# Predictions of a model fitted to DFT (not calculations)

crystal; functional; remark; electron barrier [eV]
VIr3 on GaN(0001); ML-r2SCAN with HSE06 band edges; this method failed a lab check; 1.5
β-Ga2O3(100) with a Ca5Au3 overlayer; ML-r2SCAN with HSE06 band edges; this method failed a lab check; 0.1
β-Ga2O3(100) with a RhSn overlayer; ML-r2SCAN with HSE06 band edges; this method failed a lab check; 0.6
SiGe(100) with a Co2P overlayer; ML-r2SCAN with HSE06 band edges; this method failed a lab check; 0.7